The (1 0 3) face of orthorhombic Ca2SnS3 (No. 71) (from the bulk band edges) was studied in ML-r²SCAN+rVV10, where its VBM depth below vacuum equals 4.07 eV.
Within ML-HSE06, the (131) surface of La3O4F (Cmcm) (from the bulk band edges) is found to have a VBM depth below vacuum of 5.63 eV.
Within ML-r²SCAN+U, the (1 1 1) face of monoclinic La2CoF8 (No. 12) (from the bulk band edges) is found to have a VBM depth below vacuum of 6.37 eV.
The (0 0 1) face of orthorhombic BaV2O6 (barium metavanadate) (No. 19) (from the bulk band edges) was studied in ML-HSE06, where its VBM depth below vacuum equals 8.02 eV.
The (1 3 0) face of tetragonal BaPbS4 (No. 79) (from the bulk band edges) was studied in ML-r²SCAN+rVV10, where its VBM depth below vacuum equals 4.87 eV.
The (2-1-12) face of trigonal YPtSbO6 (No. 149) (from the bulk band edges) was studied in ML-HSE06, where its VBM depth below vacuum equals 7.65 eV.
Within ML-r²SCAN+U, the (01-1) surface of BaCrAs2O7 (P-1) (from the bulk band edges) is found to have a VBM depth below vacuum of 5.04 eV.
The (0 1 0) face of monoclinic ZnB2TeSeO8 (No. 9) (from the bulk band edges) was studied in ML-r²SCAN+rVV10, where its VBM depth below vacuum equals 7.57 eV.